Learned estimates of DFT results for known or invented materials (not calculations):

- Y$_{2}$Co$_{2}$Si$_{4}$RuPt [I$\bar{4}$m2, no. 119]: ML-DFT-r2SCAN resistivity times mean free path along worst axis 20.2 ×10⁻¹⁶ Ω m²
- Ga$_{5}$Rh$_{19}$B$_{6}$ [P6/mmm, no. 191]: ML-DFT-r2SCAN resistivity times mean free path along worst axis 20.0 ×10⁻¹⁶ Ω m²
- Cu$_{3}$Au$_{7}$Pd$_{2}$ [P$\bar{1}$, no. 2]: ML-DFT-r2SCAN resistivity times mean free path along worst axis 12.8 ×10⁻¹⁶ Ω m²
- Y$_{6}$Hf$_{2}$Sc$_{3}$Ta$_{9}$Al$_{6}$ [P$\bar{3}$m1, no. 164]: ML-DFT-r2SCAN resistivity times mean free path along worst axis 37.9 ×10⁻¹⁶ Ω m²
- CaAl$_{2}$In$_{2}$Sb$_{10}$ [Cmmm, no. 65]: ML-DFT-r2SCAN resistivity times mean free path along worst axis 134 ×10⁻¹⁶ Ω m²
- Ta$_{2}$Os [I4/mmm, no. 139]: ML-DFT-r2SCAN resistivity times mean free path along worst axis 14.5 ×10⁻¹⁶ Ω m²
- Sr2La4In21Au3 [P4mm]: ML-DFT-r2SCAN resistivity times mean free path along worst axis 64 ×10⁻¹⁶ Ω m²
- CrSiIr$_{2}$Rh$_{2}$O$_{12}$ [I$\bar{4}$m2, no. 119]: ML-DFT-r2SCAN resistivity times mean free path along worst axis 64 ×10⁻¹⁶ Ω m²